ML-r2SCAN+rVV10 predicts that the lead(110)/1L-GaS junction has a work of separation without relaxation of 0.28 J m-2.
ML-r2SCAN+rVV10 gives the iridium(111)/1L-α-In2Se3 (octahedral indium down) junction a work of separation without relaxation of 1.65 J m-2.
ML-r2SCAN+rVV10 predicts that the cadmium(10-10)/1L-SnS2 junction has a work of separation without relaxation of 0.50 J m-2.
ML-r2SCAN+rVV10 gives monolayer Bi2Te3 on Mg(10-10) a work of separation without relaxation of 0.75 J m-2.
ML-r2SCAN+rVV10 predicts that monolayer ZrS3 on MoSi2(110) has a work of separation without relaxation of 1.48 J m-2.
ML-r2SCAN+rVV10 gives monolayer MoSSe (S side down) on Ti3C2Cl2 a work of separation without relaxation of 0.29 J m-2.
ML-r2SCAN+rVV10 gives the iridium ditelluride/1L-HfSe2 junction a work of separation without relaxation of 0.28 J m-2.
ML-r2SCAN+rVV10 predicts that the iron(110)/1L-MoSi2N4 junction has a work of separation without relaxation of 0.44 J m-2.
ML-r2SCAN+rVV10 gives the rhodium ditelluride/1L-GaSe junction a work of separation without relaxation of 0.26 J m-2.
ML-r2SCAN+rVV10 gives the graphite/1L-GeSe junction a work of separation without relaxation of 0.37 J m-2.
ML-r2SCAN+rVV10 gives the nickel(100)/1L-WSi2N4 junction a work of separation without relaxation of 0.78 J m-2.
ML-r2SCAN+rVV10 gives the tungsten disilicide (110)/1L-α-In2Se3 (tetrahedral indium down) junction a work of separation without relaxation of 1.67 J m-2.
ML-r2SCAN+rVV10 predicts that the aluminum(100)/1L-PtSe2 junction has a work of separation without relaxation of 0.62 J m-2.
ML-r2SCAN+rVV10 predicts that the titanium diselenide/1L-PtTe2 junction has a work of separation without relaxation of 0.30 J m-2.
ML-r2SCAN+rVV10 gives the titanium nitride (110)/1L-GaTe junction a work of separation without relaxation of 1.06 J m-2.
ML-r2SCAN+rVV10 gives the cobalt(0001)/1L-SnSe junction a work of separation without relaxation of 2.30 J m-2.
ML-r2SCAN+rVV10 gives monolayer BiOBr on PdBi2 a work of separation without relaxation of 0.28 J m-2.
ML-r2SCAN+rVV10 gives the copper(110)/1L-phosphorene junction a work of separation without relaxation of 1.67 J m-2.
ML-r2SCAN+rVV10 predicts that the copper(111)/1L-WSSe (S side down) junction has a work of separation without relaxation of 0.84 J m-2.
ML-r2SCAN+rVV10 gives the tungsten(110)/1L-MoSe2 junction a work of separation without relaxation of 1.52 J m-2.
ML-r2SCAN+rVV10 predicts that the osmium(0001)/1L-Bi2Se3 junction has a work of separation without relaxation of 2.55 J m-2.
ML-r2SCAN+rVV10 predicts that monolayer SnS on Al(110) has a work of separation without relaxation of 0.94 J m-2.
ML-r2SCAN+rVV10 gives the cobalt disilicide (111)/1L-PdSe2 junction a work of separation without relaxation of 2.07 J m-2.
ML-r2SCAN+rVV10 gives the antimony(0001)/1L-WSi2N4 junction a work of separation without relaxation of 0.25 J m-2.